# ML estimates for materials that may not exist (not calculations)

Crystal & Symmetry & Method & Remark & Result \\
\hline
Ir4Mg4Pb3Rh21 (010) & Cm & ML-r2SCAN meta-GGA & - & work function Φ 4.26 eV \\
In(101) on Ca-ended CaTiO3(010) (orthorhombic perovskite structure) & - & ML-r2SCAN+rVV10 with HSE06 band edges & - & electron barrier height 0.70 eV \\
PtSn4–Ga2AsP(110) interface & - & ML-r2SCAN meta-GGA & - & interfacial energy σ 0.73 J/m² \\
Be4N8PSbSi2 & P1 & ML-r2SCAN meta-GGA & - & bulk modulus B 206 GPa \\
amorphous As37Sb10Ge5Se33Te15 & - & an ML model of a learned potential & - & density 4.75 g/cc \\
CsTaWO6 & Imma & ML-r2SCAN meta-GGA & - & r2SCAN electronic dielectric constant 4.76 \\
Fm-3m LiCl(100)/Fm-3m Li2O(111) stack & - & ML-r2SCAN+rVV10 & this method failed a lab check & ideal work of separation 0.28 J/m² \\
C2/c MgGeO3(11-1) grown on C2/m Zn2V2O7(110) & - & ML-r2SCAN+rVV10 with HSE06 band edges & - & hole barrier from the film into the substrate 0.06 eV \\